1. Rb2LaNb2O7Cl in P4/mmm: ML-PBE0 predicted band gap 3.91 eV
2. SrLaScO₄ in Cmc2₁, No. 36: ML-HSE06 predicted band gap 5.15 eV
3. Cs₂Rb₃OsO₆ in C2/m, No. 12: ML-HSE06 predicted band gap 1.26 eV
4. ZrOTe in P4/nmm: ML-HSE06 predicted band gap 1.15 eV
5. ZnSnSbAs in Cc: ML-HSE06+D3 predicted band gap 0.57 eV
6. K₁₄Sr₇Pu₇Bi₂O₃₁ in F-43m, No. 216: ML-HSE06 predicted band gap 2.46 eV
7. C4H6ClLiO6 in P-1: ML-HSE06 predicted band gap 6.04 eV
8. CaBiRu2O6 in Pmn21: ML-HSE06 predicted band gap 0.22 eV
9. Na₃Pb₂NbS₆ in Pbcm, No. 57: ML-GW (G0W0 from r2SCAN) predicted band gap 2.09 eV
10. Sc₂SiSe₅ in C2/m, No. 12: ML-GW (G0W0 from r2SCAN) predicted band gap 2.38 eV
11. La₁₅Ni₂As₁₂Rh in Pmmn, No. 59: ML-HSE06 predicted band gap 0.00 eV
12. Lu₃Ti₃Mo₆Se₉S₁₄ in P-6m2, No. 187: ML-HSE06+D3 predicted band gap 0.00 eV